Task: estimate the ML-r2SCAN meta-GGA result for LaV6Ge6 (space group Immm).
Answer: enthalpy of formation -0.43 eV per atom

Task: estimate the ML-r²SCAN+rVV10 result for Mg3N2 (space group R-3c).
Answer: enthalpy of formation -0.89 eV per atom

Task: estimate the ML-HSE06 hybrid DFT result for GdLuGaAlO6 (space group I4_1/a).
Answer: enthalpy of formation -3.13 eV per atom

Task: estimate the ML-r2SCAN meta-GGA result for La5GeIn4 (space group P4/mmm).
Answer: enthalpy of formation -0.66 eV per atom

Q: What does ML-r²SCAN+rVV10 give for RaSnF6 (space group R-3)?
A: The enthalpy of formation is -3.38 eV per atom.

Q: What does ML-r²SCAN+rVV10 give for C17H17N3Te4 (space group P1)?
A: The enthalpy of formation is 0.03 eV per atom.

Task: estimate the ML-r²SCAN+rVV10 result for VCo4Cu2GeSe10 (space group P4mm).
Answer: enthalpy of formation -0.33 eV per atom

Q: What does ML-r2SCAN meta-GGA give for Rb8B2BrN4Cl (space group P-1)?
A: The enthalpy of formation is -0.92 eV per atom.